Predictions of a model fitted to DFT for possibly hypothetical materials (not calculations)

1. CuHf/amorphous ZrO2 stack: ML-r2SCAN (remark: a learned potential made the glass; this method failed a lab check) EWF 3.7 eV
2. CoMo/amorphous HfO2 stack: ML-r2SCAN (remark: a learned potential made the glass; this method failed a lab check) EWF 4.1 eV
3. NiRu/amorphous HfSiO4 stack: ML-r2SCAN (remark: a learned potential made the glass; this method failed a lab check) EWF 4.6 eV
4. Cd3Rh/amorphous HfO2 stack: ML-r2SCAN (remark: a learned potential made the glass; this method failed a lab check) EWF 3.8 eV
5. Tc3Ru/amorphous HfSiO4 stack, interfacial oxygen 7 nm⁻²: ML-r2SCAN (remark: a learned potential made the glass; this method failed a lab check) EWF 5.3 eV
6. MoMg/amorphous Al2O3 stack: ML-r2SCAN (remark: a learned potential made the glass; this method failed a lab check) EWF 3.4 eV
7. Zn3Mo on amorphous ZrO2: ML-r2SCAN (remark: a learned potential made the glass; this method failed a lab check) EWF 3.9 eV
8. crystalline Ir3Zn/amorphous HfO2 stack, interfacial oxygen 7 nm⁻²: ML-r2SCAN (remark: a learned potential made the glass; this method failed a lab check) EWF 5.7 eV